Machine-learning estimates, not calculations

crystal & functional & remark & work of separation [J m⁻²] \\
\hline
R-3 BaSnF6(01-12) on P3121 GeO2(01-11) & ML-r2SCAN+rVV10 & - & 1.3 \\
Cmce Ga(100) on Pnma SnS(100) & ML-r2SCAN+rVV10 & this method failed a lab check: work of separation & 0.6 \\
hexagonal CaAgAs(10$\bar{1}$0) covered by B2 TiRe(100) & ML-r2SCAN+rVV10 & this method failed a lab check: work of separation & 3 \\
γ-AgI(110) covered by tetragonal Nb$_3$Si$_2$(100) & ML-r2SCAN+rVV10 & this method failed a lab check: work of separation & 1.8 \\